Approximate values from a learned model for real and hypothetical materials (not calculations):

HfNCl (2L) by ML-r²SCAN+rVV10 (remark: this method failed a lab check) -> work of separation 0.251 J/m²
monoclinic palladium nitrate (Pd(NO₃)₂) in P2₁/c, No. 14, chlorine replacing oxygen by ML-HSE06 (remark: further charges may be stable) -> transition level above valence band (+1/0) 0.80 eV
monoclinic Ba₄TiGePb₂O₁₂ in C2/m, No. 12 by ML-r2SCAN -> hole mass 1.53 m_e
N in the Pd matrix (T = 850 K) by ML-r2SCAN -> free energy of segregation to grain boundaries -0.32 eV
monoclinic silver sulfite (Ag₂SO₃) in P2₁/c, No. 14, fluorine replacing oxygen, at the chemical potential limit most favorable to the defect by ML-r²SCAN with HSE06 band edges (remark: further charges may be stable) -> formation energy with Fermi level in mid gap 1.21 eV
BaSr7Ti8O24 in Pm-3m by ML-r²SCANh -> electronic permittivity 5.34
amorphous Mg58Si38Ti4 oxide by ML-r²SCAN+rVV10 (remark: a learned potential made the glass) -> Young's modulus 105 GPa
CdTh5Se4 in R-3m, (12-32) surface by ML-r²SCAN+rVV10 -> work function 3.02 eV
TbNiSi4 in Cmcm by ML-r2SCAN (remark: 4f levels left out) -> estimated band gap 0.00 eV
tetragonal La₂C₂O₃Se₂ in I4/mmm, No. 139, neutral vacancy on the carbon sublattice, in the carbon-rich limit by ML-r2SCAN -> defect formation energy 1.00 eV
cubic BaMg₃O₄ in Pm3̄m, No. 221 by ML-r²SCAN, quasi-harmonic to first order -> mean linear thermal expansion at 300 K by r2SCAN 16.5 10⁻⁶/K
GaN/Mg0.3125Zn0.6875O on Mg0.125Zn0.875O(10−10) by ML-HSE06+SOC (remark: this method failed a lab check) -> hole barrier from the first layer into the second 0.29 eV
hafnium (0001) on lead tungstate (001) by ML-r²SCAN+rVV10 (remark: this method failed a lab check) -> work of separation 2.63 J/m²
monolayer ZrS3 on Pd(110) by ML-r²SCAN+rVV10 with HSE06 band edges (remark: this method failed a lab check) -> electron barrier 0.47 eV
hexagonal Hf₂RuGa₃ in P6₃/mmc, No. 194 by ML-r2SCAN -> plasma frequency 2.97 eV
potassium tantalate/SrHf₀.₇₅Ti₀.₂₅O₃ heterojunction grown on Sr₀.₅Ca₀.₅TiO₃(001) by an ML model of a dielectric-dependent hybrid+SOC (remark: this method failed a lab check) -> hole barrier from the first layer into the second -0.06 eV
tetragonal Er₂Ni₄B₄SbP in P4̄, No. 81 by ML-r2SCAN (remark: 4f levels left out) -> estimated band gap 0.00 eV
monoclinic Cu₄Sn₃Si(012) slab in P2₁/m, No. 11 by an ML model of the study of adsorption in HSE06+D4 (starting from r²SCAN's structures) -> adsorption energy of H by HSE06+D4 -0.38 eV
Ni₂BiSe₂ (2L) by ML-r²SCAN+rVV10 (remark: this method failed a lab check) -> work of separation 0.483 J/m²
melt-quenched amorphous silicon yttrium aluminum oxynitride (Si₀.₅₄Y₀.₃₈Al₀.₀₈O₁.₄N₀.₂₄₇) by ML-r2SCAN (remark: a learned potential made the glass) -> estimated gap with tail states 3.89 eV
rhombohedral ScSb₃Te₆ in R3̄m, No. 166, phosphorus replacing antimony by an ML model of the study of a defect (r²SCAN+rVV10, against HSE06's band edges) (remark: further charges may be stable) -> defect's formation energy in mid-gap, under the growth that favours it 0.53 eV
monoclinic Cd₂Sn₂NP₃ in C2, No. 5, nitrogen-on-phosphorus antisite, at the chemical potential limit most favorable to the defect by ML-r²SCAN with HSE06 band edges (remark: further charges may be stable) -> formation energy with Fermi level in mid gap 1.70 eV
aluminum (111) (Fm3̄m) deposited on InGaP₂ (100) (P4̄m2) [zincblende (110)] by ML-r²SCAN+rVV10 (remark: this method failed a lab check) -> work of separation 1.06 J/m²
R-3c Ga2O3(10-11) on I41/a HfGeO4(001) by ML-r²SCAN+rVV10 with HSE06 band edges -> valence offset (film less substrate) 0.14 eV
monoclinic Rb₂NaYCl₆ in P2₁/c, No. 14 by ML-r²SCAN+rVV10 (remark: without LO-TO splitting) -> top optical phonon 288 cm-1
tetragonal barium aluminum niobate (Ba₂AlNbO₆) in I4/m, No. 87, 300 K by ML-r2SCAN -> isotopically pure lattice thermal conductivity 6.7 W/(m K)
scheelite-type dysprosium vanadate by ML-PBE0 -> static permittivity 14.8
Y2Pt2Al in C2/c, neutral Al vacancy, Al-rich by ML-r2SCAN -> defect formation energy 2.52 eV
orthorhombic CsSi₃P₂ in Cmc2₁, No. 36, interstitial silicon (Siᵢ) diffusion, ion charge: 3, path: the easiest by ML-HSE06 on a learned potential's paths -> migration barrier 0.65 eV
Ibam Ba2ZnBi2(011) on F-43m InP(110) by ML-r²SCAN+rVV10 with HSE06 band edges -> valence offset (film less substrate) 1.27 eV
amorphous Zn40Ga33As14Al13 oxide by ML-r²SCAN+rVV10 (remark: a learned potential made the glass) -> Young's modulus 95 GPa
TiAl2 in Fd-3m by ML-r2SCAN -> phonon-limited resistivity at 300 K 27.5 μΩ cm